# Learned estimates of DFT results for known or invented materials

At the ML model of a learned potential level, amorphous SrO-SiO2-Al2O3 (39.1 mol% SiO2 and 18.3 mol% Al2O3, balance SrO) shows a density of 3.32 g/cm³.
At the ML model of a learned potential level, amorphous Ge47Se32Si12S9 shows a density of 4.12 g/cm³.
According to an ML model of a learned potential, amorphous Si0.78Mg0.22O1.5N0.19 has a density of 2.45 g/cm³.
At the ML model of a learned potential level, amorphous Ge0.89Ti0.11O2 shows a density of 3.18 g/cm³.
At the ML model of a learned potential level, amorphous Ti51As29Mg11Sr9 oxide shows a density of 4.09 g/cm³.
At the ML model of a learned potential level, amorphous Ge64S29Si7 shows a density of 3.94 g/cm³.
At the ML model of a learned potential level, amorphous Si76Ca24 oxynitride with 12% N shows a density of 2.64 g/cm³.
At the ML model of a learned potential level, amorphous Y2O3/Sc2O3-doped SiO2 (6.1 mol% Y2O3 and 5 mol% Sc2O3) shows a density of 2.58 g/cm³.
At the ML model of a learned potential level, amorphous Si82Mg18 oxynitride with 7% N shows a density of 2.38 g/cm³.
At the ML model of a learned potential level, amorphous La2O3-SrO-SiO2-Nb2O5 (23.3 mol% La2O3, 22.7 mol% SiO2 and 10 mol% Nb2O5, balance SrO) shows a density of 4.99 g/cm³.
At the ML model of a learned potential level, amorphous Se51Ge30Sb19 shows a density of 4.88 g/cm³.
According to an ML model of a learned potential, amorphous Se54Ga16Sb15Ge15 has a density of 4.87 g/cm³.
At the ML model of a learned potential level, amorphous As19Tl8Se50S23 shows a density of 4.06 g/cm³.
At the ML model of a learned potential level, amorphous Ge41As6S26Te27 shows a density of 4.45 g/cm³.
At the ML model of a learned potential level, amorphous Sr0.48Si0.33Y0.19O1.04N0.26 shows a density of 4.11 g/cm³.
According to an ML model of a learned potential, amorphous Ta52Sb31Mg17 oxynitride with 33% N has a density of 6.09 g/cm³.
At the ML model of a learned potential level, amorphous Te56As36Si8 shows a density of 5.10 g/cm³.
At the ML model of a learned potential level, amorphous Sc82Ti18 oxynitride with 14% N shows a density of 3.98 g/cm³.
At the ML model of a learned potential level, amorphous Si0.51Al0.38Ti0.11O1.06N0.5 shows a density of 2.82 g/cm³.
At the ML model of a learned potential level, amorphous Si0.56Ti0.44O1.8N0.14 shows a density of 2.92 g/cm³.
At the ML model of a learned potential level, amorphous S61As23Se16 shows a density of 2.90 g/cm³.
According to an ML model of a learned potential, amorphous Te73Sb27 has a density of 6.09 g/cm³.
At the ML model of a learned potential level, amorphous Si0.7Al0.3O0.92N0.62 shows a density of 2.74 g/cm³.
At the ML model of a learned potential level, amorphous Se52Sb35As13 shows a density of 5.08 g/cm³.
At the ML model of a learned potential level, amorphous Si84La14Cr2 oxynitride with 19% N shows a density of 3.06 g/cm³.
According to an ML model of a learned potential, amorphous S76Se15As9 has a density of 2.50 g/cm³.
At the ML model of a learned potential level, amorphous S60Sb21Ga10Te9 shows a density of 3.94 g/cm³.
According to an ML model of a learned potential, amorphous Ge35As12Sb3S50 has a density of 3.47 g/cm³.
At the ML model of a learned potential level, amorphous Ge0.1Te0.9 shows a density of 5.63 g/cm³.
According to an ML model of a learned potential, amorphous Se57Te27Ge16 has a density of 4.54 g/cm³.
At the ML model of a learned potential level, amorphous La2O3/Y2O3-doped SiO2 (6.5 mol% La2O3 and 1.6 mol% Y2O3) shows a density of 2.75 g/cm³.
According to an ML model of a learned potential, amorphous Ge0.1Te0.6S0.3 has a density of 4.71 g/cm³.